Machine-learning estimates, not calculations

Task: estimate the ML-estimated HSE06 result for the lutetium–tin complex (LuHf–SnHf) in baddeleyite-type hafnium dioxide (remark: shallow levels aren't counted).
Answer: transition level ε(-1/-3) measured from the VBM 4.73 eV

Q: What does surrogate HSE06 give for Sn on Si's site next to W on C's site in 4H-SiC (space group P63mc)?
A: The association energy (positive if bound) for (Sn_Si-W_C)^0 from Sn_Si^0 + W_C^0 is 0.16 eV.